Estimates, from a fitted model

# ML-estimated highest phonon frequency [cm⁻¹]; ML-estimated Debye temperature Θ_D [kelvins]; ML-estimated bulk modulus [GPa]; ML-estimated hardness [GPa]; ML-estimated volume per atom [Å³/atom]
Na2BiP2F15: 823 264 22.5 1.7 14.3
ZnPO3: 1083 431 90 7.7 11.8
Pr2OBr: 321 230 57 3.5 23
rhombohedral RbGaO2 (R-3m): 733 334 75 4.3 16.5
monoclinic CsAuS2 (P2_1/c): 379 123 17.4 0.9 30
H3IrBr6: 1558 134 12.7 1.1 23
Cl2PtC2: 1756 157 17.2 2.0 21
AgYF4: 433 316 87 2.0 13.9